These calculated values have been blurred a little, so none is exact.

As for PbSe(110) (Fm$\bar{3}$m) grown on Ta$_3$N$_5$(001) (Cmcm), the interfacial work of separation with approximate r2SCAN+rVV10 comes out at about 1.58 J/m^2.
According to approximate r2SCAN meta-GGA, the migration barrier in the (0 0 1) plane for interstitial Mn (Mn$_\text{i}$) diffusion in La$_2$O$_3$ (P$\bar{3}$m1, hexagonal, +3 charge state, unpaired electrons: 4) (remark: The lowest form's or the saddle's largest moves, in the smaller cell and then in HSE06, add up to over 0.8 Å, so HSE06's value is less sure) equals 1.11 eV.
For the C$_\text{Si}$–O$_\text{i}$ pair in quartz (SiO$_2$) (P3$_2$21), the metastable E(0/-1) - E$_{VBM}$ at the approximate HSE06 hybrid DFT level of theory is 4.72 eV.
Modelling InP/In$_{0.125}$Ga$_{0.875}$As (substrate: InP(001)) with approximate HSE06 with spin–orbit coupling, one finds that the conduction-band edge of In$_{0.125}$Ga$_{0.875}$As above that of InP is -0.4 eV.
Modelling the S$_\text{As}$–V$_\text{Ga}$ pair in zincblende GaAs (F$\bar{4}$3m) with approximate HSE06 hybrid DFT, one finds that the E(0/-1) - E$_{VBM}$ is about 0.5 eV.
With the approximate r2SCAN meta-GGA functional, the metastable E(+4/+3) - E$_{VBM}$ for the Cl$_\text{O}$–N$_\text{O}$ pair in α-Al$_2$O$_3$ (R$\bar{3}$c) (remark: Cl_O–N_O(+4) may not be converged; the host may rearrange around Cl_O–N_O(+4)) works out to about -0.2 eV.
We report the approximate r2SCAN meta-GGA activation energy for diffusion for V$_\text{Pt}$-mediated Ge$_\text{Pt}$ diffusion in Pt (Fm$\bar{3}$m, fcc) as about 1.05 eV.
The approximate HSE06 hybrid DFT data give the E$_{CBM}$ - E(+1/0) for the Y$_\text{Hf}$–H$_\text{i}$ pair in monoclinic HfO$_2$ as about 5.65 eV.
Turning to the Na$_\text{Mg}$–Sc$_\text{Mg}$ pair in MgO (Fm$\bar{3}$m) (remark: at or just beyond a band edge in HSE06), the approximate HSE06 hybrid DFT E$_{CBM}$ - E(0/-1) amounts to -0.5 eV.
The short answer is that the approximate r2SCAN (VASP, relaxed) shift in the Schottky barrier for electrons for As for Ge in plane 1 (site 4, with 2 Ti, 1 Ge and 2 Si as neighbours) at a contact of amorphous Ti0.33(Si,Ge)0.67 on Si0.5Ge0.5, sample 4 is about -0.3 eV.
